Estimates, from a fitted model

# ML-estimated Debye temperature [K]; ML-estimated formation energy [eV/at.]; ML-estimated volume per atom [Å³]; ML-estimated bulk modulus [gigapascals]; ML-estimated highest Raman-active frequency [cm⁻¹]
LiNd2NiO6 426 -2.59 11.1 129 668
TbCeSn3 213 -0.77 27 65 183
Ta3Si (Pm-3n) 283 -0.33 16.6 207 302
CdGe 204 0.07 22 56 176
Ho2Rh3Sn 268 -0.88 18.4 139 236
Ce3Ni 144 -0.23 28 27.5 186
Mn3O2P2Sr2 (I4/mmm) 308 -1.68 16.7 70 483
CeFe2P2 406 -1.00 15.4 100 380
NdNi2Rh2B 361 -0.54 13.9 169 525
GeRh3S 280 -0.50 14.5 173 383
YSGa3 282 -0.85 20.0 70 297
Ba2RhO4 349 -2.22 15.7 116 627
AlInTe3 175 -0.55 34 25.4 360
Ta0.9Zr0.1 248 -0.04 18.6 180 189
Ru0.3Ni0.7S1.9 402 -0.48 15.4 103 450
CsAs2Pt2 157 -0.52 25 39.9 259
Co8Si5Au3 383 -0.31 12.3 208 400
Hf5ZnGe3 324 -0.71 18.4 137 274
GdRe6GaGe5 339 -0.23 16.0 199 327
Zn22P 317 -0.07 15.4 75 269
Cr1.94Fe0.06SiN 665 -0.50 10.6 197 626
Fe1.76Sn2.24 302 -0.03 17.8 96 245
BaSi2P2 369 -0.69 23 60 511
V0.36Ru0.64 414 -0.16 13.6 265 274